Estimated by a model fitted to DFT

α-quartz GeO2 [P3121], vacancy-assisted diffusion of substitutional selenium on oxygen sites, doubly positive by estimated r²SCAN → migration barrier 2.97 eV
Al, vacancy-assisted diffusion of substitutional fluorine on aluminum sites by ML-r²SCAN → migration barrier 0.88 eV
InP [F-43m], Mo migration by the interstitial mechanism, zinc-blende, charge +3 by estimated r²SCAN → migration barrier 1.62 eV
Co [P63/mmc], Cr migration by the vacancy mechanism, hcp, on Co's site, paired with a vacancy of Co by ML-predicted r²SCAN → migration barrier 0.76 eV
rutile TiO2 [P42/mnm], interstitial platinum (Pt_i) diffusion, net charge +4 by ML-estimated r²SCAN → migration barrier 1.7 eV
orthorhombic YF3 [Pnma], interstitial gallium (Ga_i) diffusion, singly negative by ML-HSE06 → migration barrier 0.75 eV
TiN, vacancy-assisted diffusion of substitutional sodium on nitrogen sites by ML-predicted r²SCAN → migration barrier 3.32 eV
monoclinic ZrO2 [P21/c], interstitial vanadium diffusion, doubly positive by surrogate r²SCAN → migration barrier 2.7 eV
GaP [F-43m], Zr migration by the interstitial mechanism, zinc-blende, charge +4 by ML-estimated HSE06 → migration barrier 1.94 eV
bulk 2H-WS2 [P63/mmc], interstitial germanium (Ge_i) diffusion, doubly positive by ML-estimated HSE06 → migration barrier 1.33 eV
rutile SnO2 [P42/mnm], vacancy-assisted diffusion of substitutional arsenic on tin sites, triply negative by surrogate r²SCAN → migration barrier 2.71 eV
θ-Al2O3 [C2/m], interstitial zirconium (Zr_i) diffusion, net charge 0 by ML-estimated r²SCAN → migration barrier 0.78 eV